Surrogate-model predictions (not simulated directly).

Within ML-HSE06+SOC, the Ge/In0.4375Al0.1875Ga0.375As0.9375Sb0.0625 interface, coherently strained to (001)-oriented InP (remark: this method failed a lab check) is found to have a CBO (second layer − the first layer) of 0.06 eV.
Within ML-HSE06+SOC, the Ge/Ga0.625In0.375As interface, coherently strained to (110)-oriented Cd0.125Mg0.875Se (remark: this method failed a lab check) is found to have a CBO (second layer − the first layer) of -0.02 eV.
Within ML-HSE06+SOC, the Ga0.75In0.25Sb/In0.1875Al0.8125As0.125Sb0.875 interface, coherently strained to (001)-oriented GaSb (remark: this method failed a lab check) is found to have a CBO (second layer − the first layer) of 0.57 eV.
Within ML-HSE06+SOC, the Al0.1875In0.8125As/AlSb interface, coherently strained to (001)-oriented InP0.5625Sb0.4375 (remark: this method failed a lab check) is found to have a CBO (second layer − the first layer) of 1.22 eV.
the Al0.125Ga0.875As0.8125P0.1875/GaP0.625As0.375 interface, coherently strained to (001)-oriented GaAs was studied in ML-HSE06+SOC (remark: this method failed a lab check), where its CBO (second layer − the first layer) equals 0.04 eV.
Within ML-HSE06+SOC, the Mg0.25Zn0.75Se/Ge interface, coherently strained to (110)-oriented AlAs0.75P0.25 (remark: this method failed a lab check) is found to have a CBO (second layer − the first layer) of -0.14 eV.
Within ML-HSE06+SOC, the GaSb0.125As0.875/Ga0.25Al0.75As interface, coherently strained to (001)-oriented Al0.125Ga0.875P (remark: this method failed a lab check) is found to have a CBO (second layer − the first layer) of -0.21 eV.
the Ga0.9375Al0.0625As/AlP0.25As0.75 interface, coherently strained to (001)-oriented GaAs was studied in ML-HSE06+SOC (remark: this method failed a lab check), where its CBO (second layer − the first layer) equals -0.06 eV.
the Ga0.4375In0.5625As/Ga0.25Al0.75Sb interface, coherently strained to (001)-oriented InP was studied in ML-HSE06+SOC (remark: this method failed a lab check), where its CBO (second layer − the first layer) equals 0.89 eV.
Al0.125Ga0.875As0.875P0.125/CdSe on GaAs0.875P0.125(110) was studied in ML-HSE06+SOC (remark: this method failed a lab check), where its CBO (second layer − the first layer) equals -0.78 eV.
Within ML-HSE06+SOC, the InSb0.125As0.875/AlAs interface, coherently strained to (001)-oriented GaAs0.0625Sb0.9375 (remark: this method failed a lab check) is found to have a CBO (second layer − the first layer) of 0.80 eV.
the Al0.75In0.25N/In0.25Al0.3125Ga0.4375N interface, coherently strained to (0001)-oriented Al0.5625Ga0.4375N was studied in ML-HSE06+SOC (remark: this method failed a lab check), where its CBO (second layer − the first layer) equals -0.37 eV.